Surrogate-model predictions

HfZrO4 [Pc], Hf vacancy next to a F atom at an interstitial site, an ordered alloy by estimated HSE06 -> pair binding energy at total charge -3 1.53 eV
anatase (TiO2), Sc on Ti's site next to interstitial H by ML-predicted HSE06 -> association energy for Sc_Ti(-1) + H_i(+1) → Sc_Ti–H_i(0) 0.1 eV
monoclinic HfO2, Mn on Hf's site next to Si on Hf's site by ML-estimated HSE06 -> association energy for Mn_Hf(+2) + Si_Hf(+1) → Mn_Hf–Si_Hf(+3) 0.34 eV
2H-WSe2 [P63/mmc], La_W-Si_Se pair by ML-estimated HSE06 -> pair binding energy at total charge -2 -0.01 eV
alpha-SnO [P4/nmm], empty O lattice site and the Mn_Sn substitutional defect side by side by surrogate HSE06 -> binding energy (positive if they attract) (Mn_Sn(-1) + v_O(0) → Mn_Sn–v_O(-1)) 0.2 eV
MgO [Fm-3m], Cl on O's site next to La on Mg's site by ML-predicted HSE06 -> Fermi-level-dependent binding energy at the conduction band's bottom -0.07 eV
wurtzite AlN, extra Na atom between lattice sites in the first coordination shell of a single Cr interstitial by ML-estimated HSE06 -> charge-conserving binding energy for Cr_i(+1) + Na_i(+1) → Cr_i–Na_i(+2) -0.29 eV
cassiterite (SnO2), 1NN complex of a single O vacancy with B occupying one Sn site by ML-HSE06 -> binding energy of the +1 complex 2.2 eV
bixbyite In2O3 [Ia-3], Cu on the In sublattice next to the Ti-on-In substitution by ML-HSE06 -> pair binding energy (Cu_In(0) + Ti_In(+1) → Cu_In–Ti_In(+1)) 0.2 eV
zircon (ZrSiO4), Ge on Si's site next to N on O's site by ML-estimated HSE06 -> charge-conserving binding energy for Ge_Si(0) + N_O(+1) → Ge_Si–N_O(+1) 0.37 eV
beta-Ga2O3 [C2/m], Fe_Ga substitution next to substitutional tantalum on the gallium sublattice by estimated HSE06 -> binding energy (positive if they attract) (between neutral defects) 0.72 eV
diamond cubic Si [Fd-3m], nearest-neighbor pair of P replacing a Si atom and Ga in place of one Si atom by estimated HSE06 -> binding energy (positive if they attract) (Ga_Si(-1) + P_Si(+1) → Ga_Si–P_Si(0)) 0.78 eV
wurtzite GaN, Re on the Ga sublattice directly beside C on the Ga sublattice by ML-predicted HSE06 -> binding energy for C_Ga(+1) + Re_Ga(+2) → C_Ga–Re_Ga(+3) 0.07 eV
θ-Al2O3 [C2/m], nearest-neighbour pair of P substituting for O and the Nb-on-Al substitution by ML-HSE06 -> fixed-charge binding energy for Nb_Al(+1) + P_O(-1) → Nb_Al–P_O(0) 1.4 eV
alpha-quartz SiO2 [P3221], F_O-O_i complex by ML-HSE06 -> fixed-charge binding energy (q = +1) 0.71 eV
cubic BAs [F-43m], complex of S replacing an As atom and interstitial H by estimated HSE06 -> binding energy of the complex formed via S_As(+1) + H_i(-1) → S_As–H_i(0) 1.44 eV
β-Si3N4, complex of a carbon atom occupying a nitrogen site and sulfur in place of one nitrogen atom by surrogate HSE06 -> defect-pair binding energy for C_N(-1) + S_N(+1) → C_N–S_N(0) 0.81 eV
In0.5Ga0.5As, with In and Ga in alternate (001) planes (the real alloy is mostly random), nearest-neighbor pair of interstitial Cr and Ca substituting for In by ML-predicted HSE06 -> binding energy (positive if they attract) (Ca_In(-1) + Cr_i(+1) → Ca_In–Cr_i(0)) 0.52 eV
monoclinic ZrO2, Ba atom occupying a Zr site paired with an Y_Zr substitution by surrogate HSE06 -> neutral complex dissociation energy 0.66 eV
wurtzite ZnO, Al-on-Zn substitution in the first coordination shell of the Li interstitial by ML-HSE06 -> binding energy (positive if they attract) (between neutral defects) -0.59 eV
zinc-blende GaAs, complex of the La-on-Ga substitution and a single Sn atom replacing Ga at nearest-neighbour separation by ML-estimated HSE06 -> equilibrium binding energy at the valence band's top -0.01 eV
zinc-blende SiGe [F-43m], O_i interstitial beside Hf replacing a Si atom, an ordered alloy by ML-estimated HSE06 -> neutral-state association energy 0.41 eV
bixbyite Sc2O3, substitutional Zr on the Sc site and one Sn atom in place of a host Sc atom side by side by ML-estimated HSE06 -> neutral binding energy 1.82 eV
diamond (C), vacancy on the C site next to an extra, interstitial F atom by ML-HSE06 -> charge-conserving binding energy for v_C(-1) + F_i(-1) → v_C–F_i(-2) 2.84 eV